# Learned estimates of DFT results for known or invented materials

amorphous Si67Al26Mg7 oxide / ML-r2SCAN meta-GGA (remark: a learned potential made the glass) / formation energy per atom (ΔEf): -2.95 eV/atom
TlPb2LaSe4 [P2/m] / ML-r²SCAN+rVV10 / electron effective mass m*: 0.268 m_e
TiAs2O7 [#15], interstitial H (H_i) / ML-HSE06 hybrid DFT (remark: further charges may be stable) / (0/+) defect level above the top of the valence band: 3.83 eV
NbInNiGePtC [P-6] / ML-r2SCAN meta-GGA / predicted energy gap: 0.00 eV
Ba2HfThN4 [C2/c] / ML-r²SCANh (remark: without LO-TO splitting) / ω_max(Γ): 700 1/cm
InN(10-10) contacted by hexagonal La(0001) / ML-r²SCAN+rVV10 with HSE06 band edges (remark: this method failed a lab check) / n-type Schottky barrier: -0.82 eV
amorphous Nb0.7Al0.3O2.2 on top of AlGaAs2 / ML-r²SCAN with hybrid band edges (remark: a learned potential made the glass; this method failed a lab check) / conduction-band offset ΔEc (Nb0.7Al0.3O2.2 relative to AlGaAs2): 0.07 eV
β-Al0.25In0.5Ga1.25O3/β-AlGaO3 interface (substrate: β-In0.25Ga1.75O3(010)) / an ML model of a dielectric-dependent hybrid+SOC (remark: this method failed a lab check) / CBM of β-AlGaO3 relative to β-Al0.25In0.5Ga1.25O3: 1.24 eV